Estimated by a model fitted to DFT

{"formula": "gallium monoarsenide", "case": "O interstitial migration, 2- charge state", "xc": "surrogate r²SCAN", "migration barrier [eV]": 1.76}
{"formula": "wurtzite beryllium monoxide", "sg": "P63mc", "case": "Y_Be-H_i pair", "xc": "ML-predicted HSE", "remark": "shallow levels aren't counted", "(2+/0) CTL above the VBM [eV]": 4.48}
{"formula": "scandium sesquioxide", "sg": "Ia-3", "case": "Mn interstitial migration, bixbyite, 3+ charge state", "xc": "surrogate r²SCAN", "migration barrier [eV]": 1.31}
{"formula": "indium monophosphide", "case": "Cu_In-Fe_In pair", "xc": "ML-estimated HSE", "remark": "shallow levels aren't counted", "(2−/3−) CTL above the VBM [eV]": 1.29}
{"formula": "C", "sg": "Fd-3m", "case": "Se on C's site next to interstitial H", "xc": "estimated HSE", "association energy for Se_C^0 + H_i^0 ⇌ (Se_C-H_i)^0 (energy released on pairing) [eV]": 1.9}
{"formula": "monoclinic hafnium(IV) oxide", "case": "In_Hf-Ni_i pair", "xc": "ML-predicted HSE", "association energy for neutral pair from neutral constituents (energy released on pairing) [eV]": 3.32}
{"formula": "4H-carborundum", "sg": "P63mc", "case": "Na_i-O_i pair", "xc": "ML-estimated HSE", "remark": "shallow levels aren't counted", "(1+/1−) CTL above the VBM [eV]": 2.14}
{"formula": "alpha-quartz silicon(IV) oxide", "case": "Cu_i-Li_i pair", "xc": "ML-estimated HSE", "association energy for Cu_i^1- + Li_i^1- ⇌ (Cu_i-Li_i)^2- (energy released on pairing) [eV]": -0.05}
{"formula": "theta-aluminum(III) oxide", "case": "B_Al-Si_O pair", "xc": "ML-predicted HSE", "association energy for neutral pair from neutral constituents (energy released on pairing) [eV]": 1.38}
{"formula": "monoclinic gallium sesquioxide", "case": "Si_Ga-Ta_Ga pair", "xc": "ML-estimated HSE", "association energy for Si_Ga^1+ + Ta_Ga^0 ⇌ (Si_Ga-Ta_Ga)^1+ (energy released on pairing) [eV]": 0.02}
{"formula": "2H-tungsten(IV) sulfide", "sg": "P63/mmc", "case": "La_W-Cr_i pair", "xc": "surrogate HSE", "remark": "shallow levels aren't counted", "(1+/0) CTL above the VBM [eV]": 0.35}
{"formula": "rhombohedral perovskite lanthanum aluminium oxide", "case": "Na_La-Va_O pair", "xc": "surrogate HSE", "remark": "shallow levels aren't counted", "(1−/2−) CTL above the VBM [eV]": 4.36}